Values estimated by a neural network for possibly hypothetical materials (not calculations):

tetragonal LiBi4Cl13 (I-4, tetragonal) by ML-r²SCAN+SOC => valence spin splitting 4.79 meV
triclinic BiZrSbO6 (P-1, triclinic) by ML-r²SCAN+SOC => valence spin splitting 0.00 meV
monoclinic Sr3GeSe4 (Pm, monoclinic) by ML-r²SCAN+SOC => valence spin splitting 26.60 meV
KLiSrBr4 (Imma) by ML-r²SCAN+SOC => valence spin splitting 0.00 meV
monoclinic Li2ScPS4 (P2/m, monoclinic) by ML-r²SCAN+SOC => valence spin splitting 0.00 meV
NaBr (P63mc) by ML-r²SCAN+SOC => valence spin splitting 0.00 meV
orthorhombic SbP5O14 (Pnma, orthorhombic) by ML-r²SCAN+SOC => valence spin splitting 0.00 meV
rhombohedral Cs2N2Te (R-3m, rhombohedral) by ML-r²SCAN+SOC => valence spin splitting 0.00 meV
AgSc5Se8 (P-42m) by ML-r²SCAN+SOC => valence spin splitting 0.00 meV
rhombohedral Sr4N2AtBr (R-3m, rhombohedral) by ML-r²SCAN+SOC => valence spin splitting 0.00 meV
triclinic H29C28N5O8 (P-1, triclinic) by ML-r²SCAN+SOC => valence spin splitting 0.00 meV
BaCaSiO4 (R-3) by ML-r²SCAN+SOC => valence spin splitting 0.00 meV